Estimated by a model fitted to DFT

formula  symmetry  case  theory  remark  result
beta-silicon carbide  -  vacancy–chlorine complex (V$_{C}$–Cl$_{C}$)  ML-predicted HSE  -  binding energy of the complex for Cl$_{C}^{•}$ + V$_{C}^{••}$ → (Cl$_{C}$–V$_{C}$)$^{•••}$ (energy released on pairing) 0.83 eV
β-silicon nitride  -  phosphorus–bromine complex (P$_{Si}$–Br$_{N}$)  surrogate HSE  -  binding energy of the complex for Br$_{N}^{×}$ + P$_{Si}$′′′ → (Br$_{N}$–P$_{Si}$)′′′ (energy released on pairing) 2.44 eV
wurtzite GaN  P63mc  In on Ga's site next to interstitial Co  ML-predicted HSE  shallow levels aren't counted  (+2/+1) level relative to the valence band maximum 1.32 eV
bixbyite In2O3  Ia-3  Nb on In's site next to Te on O's site  estimated HSE  shallow levels aren't counted  (+6/+4) level relative to the valence band maximum 0.34 eV
rutile stannic oxide  -  interstitial silicon (Si$_{i}$) diffusion, doubly positive  ML-estimated r²SCAN  -  migration barrier 1.15 eV
corundum (aluminum oxide)  -  carbon–boron complex (C$_{O}$–B$_{Al}$)  ML-estimated HSE  shallow levels aren't counted  (+6/+4) level relative to the valence band maximum 0.86 eV
monoclinic hafnia  P2$_1$/c  calcium–arsenic complex (Ca$_{Hf}$–As$_{Hf}$)  ML-HSE  shallow levels aren't counted  (+1/-1) level relative to the valence band maximum 1.16 eV
α-stannous oxide  -  complex formed by the vanadium interstitial and a substitutional silicon impurity at the tin site  ML-estimated HSE  -  binding energy of the complex for Fermi level in the middle of the gap (energy released on pairing) 0.58 eV
wurtzite AlN  P63mc  Ba on Al's site next to C on Al's site  estimated HSE  shallow levels aren't counted  (0/-1) level relative to the valence band maximum 4.45 eV
magnesia (MgO)  Fm-3m  tin–germanium complex (Sn$_{Mg}$–Ge$_{Mg}$)  estimated HSE  shallow levels aren't counted  (+4/+2) level relative to the valence band maximum 3.26 eV
wurtzite zinc(II) oxide  -  interstitial selenium (Se$_{i}$) diffusion, net charge +6  ML-estimated r²SCAN  -  migration barrier 2.46 eV
diamond cubic silicon  -  cobalt–platinum complex (Co$_{i}$–Pt$_{Si}$)  ML-predicted HSE  shallow levels aren't counted  (+1/0) level relative to the valence band maximum 0.48 eV
rhombohedral LaAlO3  R-3c  Sn on Al's site next to interstitial Co  ML-HSE  -  binding energy of the complex for neutral pair from neutral constituents (energy released on pairing) 0.44 eV
molybdenite (molybdenum disulphide)  P6$_3$/mmc  lithium–sulfur complex (Li$_{i}$–S$_{Mo}$)  ML-HSE  -  binding energy of the complex for S$_{Mo}$′ + Li$_{i}^{•}$ → (S$_{Mo}$–Li$_{i}$)$^{×}$ (energy released on pairing) 0.75 eV
hafnon (hafnium orthosilicate)  -  tantalum–rhenium complex (Ta$_{Hf}$–Re$_{Si}$)  ML-estimated HSE  -  binding energy of the complex for Re$_{Si}$′′ + Ta$_{Hf}$′ → (Re$_{Si}$–Ta$_{Hf}$)′′′ (energy released on pairing) 0.92 eV
β-gallium(III) oxide  -  zinc–niobium complex (Zn$_{Ga}$–Nb$_{Ga}$)  ML-HSE  -  binding energy of the complex for Nb$_{Ga}^{••}$ + Zn$_{Ga}^{×}$ → (Nb$_{Ga}$–Zn$_{Ga}$)$^{••}$ (energy released on pairing) 0.35 eV